Within ML-r2SCAN with HSE06's shift, a-Zr<sub>0.62</sub>Ge<sub>0.22</sub>La<sub>0.1</sub>Ba<sub>0.06</sub>O<sub>1.89</sub> (remark: a learned potential made the glass; this method failed a lab check) is found to have a predicted Tauc gap of 5.24 eV.
ZrTiTaOx glass (Zr:Ti:Ta = 63:21:16) was studied in ML-r2SCAN with HSE06's shift (remark: a learned potential made the glass; this method failed a lab check), where its predicted Tauc gap equals 4.43 eV.
amorphous Si53Mg29Al18 oxide was studied in ML-r2SCAN with HSE06's shift (remark: a learned potential made the glass; this method failed a lab check), where its predicted Tauc gap equals 6.11 eV.
amorphous Ge14S77Se9 was studied in ML-r2SCAN with HSE06's shift (remark: a learned potential made the glass; this method failed a lab check), where its predicted Tauc gap equals 2.30 eV.
amorphous Al45Si27Hf24Zr4 oxide was studied in ML-r2SCAN with HSE06's shift (remark: a learned potential made the glass; this method failed a lab check), where its predicted Tauc gap equals 5.89 eV.
a-In<sub>0.57</sub>Ga<sub>0.27</sub>Se<sub>0.16</sub> was studied in ML-r2SCAN with HSE06's shift (remark: a learned potential made the glass; this method failed a lab check), where its predicted Tauc gap equals 0.52 eV.
amorphous aluminum boron silicon oxynitride (B/(Al+B+Si) = 0.28, Si/(Al+B+Si) = 0.24, N/(N+O) = 0.41) was studied in ML-r2SCAN with HSE06's shift (remark: a learned potential made the glass; this method failed a lab check), where its predicted Tauc gap equals 5.13 eV.
Within ML-r2SCAN with HSE06's shift, amorphous Ti60Nb23Ta17 oxide (remark: a learned potential made the glass; this method failed a lab check) is found to have a predicted Tauc gap of 4.10 eV.
Within ML-r2SCAN with HSE06's shift, a-Sn<sub>0.55</sub>Ti<sub>0.45</sub>O<sub>2</sub> (remark: a learned potential made the glass; this method failed a lab check) is found to have a predicted Tauc gap of 3.64 eV.
Within ML-r2SCAN with HSE06's shift, a-Zn<sub>0.5</sub>Ta<sub>0.4</sub>Ti<sub>0.1</sub>O<sub>1.7</sub> (remark: a learned potential made the glass; this method failed a lab check) is found to have a predicted Tauc gap of 4.40 eV.
Within ML-r2SCAN with HSE06's shift, a-Ge<sub>0.11</sub>Si<sub>0.06</sub>Se<sub>0.65</sub>S<sub>0.18</sub> (remark: a learned potential made the glass; this method failed a lab check) is found to have a predicted Tauc gap of 1.77 eV.
Within ML-r2SCAN with HSE06's shift, a-Si<sub>0.41</sub>Ti<sub>0.36</sub>Zr<sub>0.23</sub>O<sub>2</sub> (remark: a learned potential made the glass; this method failed a lab check) is found to have a predicted Tauc gap of 4.47 eV.